Surrogate-model predictions for possibly hypothetical materials (not simulated directly):

1. SrAl<sub>2</sub>PdO<sub>6</sub> (strontium aluminum palladium oxide) in C2: ML-r2SCAN meta-GGA (remark: without LO-TO splitting) highest zone-center phonon 768 cm⁻¹